Estimates from a network trained on simulations for possibly hypothetical materials (not first-principles results)

Crystal & Symmetry & Case & Functional & Remark & Result \\
\hline
FeRh6B3 & Cmc21 & Fe and Rh on each other's sites, charge: 0 & ML-r²SCAN & - & formation energy of a close antisite pair 0.29 eV \\
I41/a SrWO4(001) on Pbca HfO2(010) & - & - & ML-r²SCAN+rVV10 with HSE06 band edges & - & valence band step from the substrate to the film -0.51 eV \\
Sn3AsSe2 & Immm, no. 71 & - & ML-HSE06 & - & estimated energy gap 0.00 eV \\
Ba2LaNbO6 & I4/m, no. 87 & - & ML-r²SCAN & - & hole effective mass 2.97 m0 \\
LaPt deposited on hafnium oxide, interfacial oxygen 2 nm⁻² & - & - & ML-r²SCAN & a learned potential made the glass; this method failed a lab check & metal gate effective work function 3.50 eV \\
BaPt2Al & P-62m, no. 189 & - & ML-r²SCAN & - & estimated energy gap 0.00 eV \\
amorphous Nb0.8Ti0.2O2.4 on Si & - & - & ML-r²SCAN with hybrid band edges & a learned potential made the glass; this method failed a lab check & conduction band step from the semiconductor to the insulator 0.18 eV \\
C14H17N3O3 & P-1, no. 2 & H/N site exchange, charge: 0 & ML-r²SCAN & - & formation energy of a close antisite pair 0.89 eV \\
YCuIn4Ge2 & R-3m, no. 166 & - & ML-r²SCAN & - & electron-phonon resistivity at 300 K 26.8 μΩ cm \\
LaGa0.5Al0.5O3/sodium tantalate heterojunction grown on PbSn0.5Ti0.5O3(001) & - & - & an ML model of a dielectric-dependent hybrid + SOC & this method failed a lab check & valence band step from the second layer to the first layer 0.19 eV \\
Bi2MnF12 & P-1 & (201) surface, from the bulk band edges & ML-HSE06 & - & ionization potential (IP) 11.15 eV \\
P-doped Al at 700 K & - & - & ML-r²SCAN & - & grain-boundary segregation free energy ΔG_seg -0.57 eV \\
β′-NbRu (111)/monoclinic arsenic telluride (100) interface & - & - & ML-r²SCAN+rVV10 with HSE06 band edges & this method failed a lab check & E_c − E_F at the interface 0.28 eV \\
Ag2Tl2PaTe4 & P-1 & - & ML-r²SCAN+rVV10 & - & hole effective mass 7.4 m0 \\
RbNiThS3 & Cmcm, no. 63 & - & ML-r²SCAN & - & formation enthalpy -1.63 eV atom⁻¹ \\
Pnma GdScO3(001) on R3c ZnSnO3(11-20) & - & - & ML-r²SCAN+rVV10 with HSE06 band edges & 4f levels left out & valence band step from the substrate to the film 0.25 eV \\
iron (110)–1L-MoS2 interface & - & - & ML-r²SCAN+rVV10 with HSE06 band edges & this method failed a lab check & E_c − E_F at the interface 0.76 eV \\
amorphous Bi47Ta34Ti19 oxide & - & - & ML-r²SCAN+rVV10 & a learned potential made the glass & tensile modulus 71 GPa \\
VCr2O7 & C2/c & at 300 K & ML-r²SCAN+U & - & lattice thermal conductivity κ_pure of isotopically pure material 5.0 W m⁻¹ K⁻¹ \\
CsHoCdTe3 & Cmcm, no. 63 & Ho-site Mg & ML-r²SCAN+rVV10 with HSE06 band edges & further charges may be stable; 4f levels left out & (0/-1) charge transition level above the VBM 0.31 eV \\
KNbO3/BiGa0.5Lu0.5O3 on SrTiO3(001) & - & - & an ML model of a dielectric-dependent hybrid + SOC & this method failed a lab check & valence band step from the second layer to the first layer -0.98 eV \\
GaGeSbO6 & P4_2nm, no. 102 & - & ML-r²SCAN+U & - & formation enthalpy -1.89 eV atom⁻¹ \\
In0.25Al0.0625Ga0.6875As0.5P0.5/Al0.375Ga0.625As0.9375Sb0.0625 heterojunction grown on In0.25Ga0.75As(001) & - & - & ML-HSE06 + SOC & this method failed a lab check & valence band step from the second layer to the first layer -0.09 eV \\
Mg-doped Ni at 850 K & - & - & ML-r²SCAN & - & grain-boundary segregation free energy ΔG_seg -0.55 eV \\
SrSmSbS4 & Pnma, no. 62 & neutral Sb vacancy, antimony chemical potential at its upper limit & ML-r²SCAN+rVV10 & - & defect formation energy 2.49 eV \\
iron telluride deposited on hafnium silicate, interfacial oxygen 7 nm⁻² & - & - & ML-r²SCAN & a learned potential made the glass; this method failed a lab check & metal gate effective work function 5.05 eV \\
indium (001)–1L-PdSe2 interface & - & - & ML-r²SCAN+rVV10 with HSE06 band edges & this method failed a lab check & E_c − E_F at the interface 0.65 eV \\
crystalline IrNb deposited on silica & - & - & ML-r²SCAN & a learned potential made the glass & unrelaxed work of adhesion 2.35 J/m^2 \\
cubic ScPt (110)/orthorhombic ruthenium diarsenide (001) interface & - & - & ML-r²SCAN+rVV10 with HSE06 band edges & this method failed a lab check & E_c − E_F at the interface 0.58 eV \\
Pd-doped Mo at 550 K & - & - & ML-r²SCAN & - & grain-boundary segregation free energy ΔG_seg -1.18 eV \\
melt-quenched amorphous Nb0.52Ni0.48 & - & - & ML-r²SCAN & a learned potential made the glass & mass density 8.74 g cm⁻³ \\
largely disordered LaY on amorphous ZrO2 & - & - & ML-r²SCAN & a learned potential made the glass; this method failed a lab check & metal gate effective work function 3.53 eV \\